Estimated by a model fitted to DFT

Within ML-r2SCAN+rVV10, a film of Cmcm NbB(010) on Pnma MgB4(101) (remark: this method failed a lab check: work of separation) is found to have a work of separation of 3.31 J m-2. Within ML-r2SCAN+rVV10, a film of P63/mmc Co(10-11) on Cmcm YGe(111) is found to have a work of separation of 2.93 J m-2. a film of Pm-3m LaB6(111) on Pnnm Ti2Se(010) was studied in ML-r2SCAN+rVV10, where its work of separation equals 2.11 J m-2. Within ML-r2SCAN+rVV10, a film of Fm-3m Rh(100) on Pnnm FeAs2(001) (remark: this method failed a lab check: work of separation) is found to have a work of separation of 3.87 J m-2. Fm-3m Ag(100) on Fm-3m LaH2(110) was studied in ML-r2SCAN+rVV10, where its work of separation equals 1.35 J m-2. Within ML-r2SCAN+rVV10, a film of P212121 ZnO2H2(001) on I4/mmm Ba2HfS4(001) is found to have a work of separation of 1.27 J m-2. Pm-3m SrHg(110) on Fm-3m HfC(100) was studied in ML-r2SCAN+rVV10, where its work of separation equals 1.51 J m-2. Within ML-r2SCAN+rVV10, Nb(110) on TaB(101) (CrB structure) (remark: this method has passed no lab check, and failed one on pairs that react) is found to have a work of separation of 4.57 J m-2. Within ML-r2SCAN+rVV10, Pm-3m ScAl3(100) on I4/mcm Ta2Ni(101) is found to have a work of separation of 4.24 J m-2. P63/mmc PtSn(10-10) on Pnma SrNbO3(100) was studied in ML-r2SCAN+rVV10, where its work of separation equals 1.64 J m-2. Within ML-r2SCAN+rVV10, a film of P-4m2 AlInP2(100) [zincblende (110)] on I4/m CsAgO(110) is found to have a work of separation of 0.46 J m-2. Within ML-r2SCAN+rVV10, a film of C2/m NiPS3(001) on P-3m1 HfS2(0001) is found to have a work of separation of 0.28 J m-2. a film of C2/c MgGeO3(110) on Fm-3m LiF(100) was studied in ML-r2SCAN+rVV10, where its work of separation equals 0.53 J m-2. a film of P63/mmc PtSb(10-10) on I4/mcm W5Si3(110) was studied in ML-r2SCAN+rVV10, where its work of separation equals 2.64 J m-2. Fm-3m Ir(110) on Fm-3m Au(100) was studied in ML-r2SCAN+rVV10, where its work of separation equals 3.4 J m-2. a film of Pm-3m LaSn3(110) on I41/a CaWO4(112) was studied in ML-r2SCAN+rVV10 (remark: this method failed a lab check: work of separation), where its work of separation equals 0.86 J m-2. Within ML-r2SCAN+rVV10, P-3m1 SrZn2P2(0001) on Pm-3m BaSnO3(100) is found to have a work of separation of 1 J m-2. I4/mmm In(101) on Fm-3m K2SiF6(110) was studied in ML-r2SCAN+rVV10 (remark: this method failed a lab check: work of separation), where its work of separation equals 0.21 J m-2. a film of Cmcm AgCuS(100) on R-3m KDyS2(0001) was studied in ML-r2SCAN+rVV10, where its work of separation equals 0.52 J m-2. a film of Pm-3m YAg(111) on Pnma BaSi2O5(100) was studied in ML-r2SCAN+rVV10 (remark: this method failed a lab check: work of separation), where its work of separation equals 1.1 J m-2. Within ML-r2SCAN+rVV10, La(111)/TiSi2(010) (C54 type) (remark: this method has passed no lab check, and failed one on pairs that react) is found to have a work of separation of 2.83 J m-2. Within ML-r2SCAN+rVV10, Cr(110)/trigonal boria-structured B2O3(01−11) (remark: this method failed a lab check: a work of adhesion's change between two substrates) is found to have a work of separation of 1.06 J m-2. Within ML-r2SCAN+rVV10, P63/mmc Tb(10-11) on Fd-3m LiZn(110) is found to have a work of separation of 1.86 J m-2. a film of Pm-3m Ca3BiN(100) on Fm-3m PbSe(100) was studied in ML-r2SCAN+rVV10, where its work of separation equals 0.94 J m-2. a film of Pm-3m ScRh3(111) on P6/mmm TiB2(0001) was studied in ML-r2SCAN+rVV10, where its work of separation equals 5.65 J m-2. P63/mmc Ti(10-11) on Fm-3m CaF2(110) was studied in ML-r2SCAN+rVV10 (remark: this method failed a lab check: work of separation), where its work of separation equals 1.04 J m-2. Pnma Ni3B(010) on P63/mmc Pt2B(0001) was studied in ML-r2SCAN+rVV10, where its work of separation equals 4.42 J m-2. Within ML-r2SCAN+rVV10, K(110)/berlinite-structured AlPO4(10−12) (remark: this method failed a lab check: a work of adhesion's change between two substrates) is found to have a work of separation of 0.52 J m-2. a film of Fd-3m Si(100) on P-4m2 CdZnTe2(001) [zincblende (100)] was studied in ML-r2SCAN+rVV10, where its work of separation equals 1.1 J m-2. Within ML-r2SCAN+rVV10, a film of P42/mnm SnO2(100) on Pnma SrCaSi(001) is found to have a work of separation of 2.37 J m-2. a film of Fdd2 Ba3P4(010) on Immm Li2PdO2(001) was studied in ML-r2SCAN+rVV10, where its work of separation equals 0.73 J m-2. Within ML-r2SCAN+rVV10, a film of I4/mmm ZrH2(101) on Fm-3m Ir2P(111) is found to have a work of separation of 3.12 J m-2.